Predictions of a model fitted to DFT for possibly hypothetical materials:

scandium aluminum chromium oxide Sc2AlCrO6 (space group No. 146), neutral O vacancy defect, at the O-rich extreme / ML-hybrid DFT (HSE06) / E_form: 6.06 eV
Ga(010)/single-layer GeSe junction / ML-r²SCAN+rVV10 / energy per unit area to separate the interface into unrelaxed slabs: 1.20 J m⁻²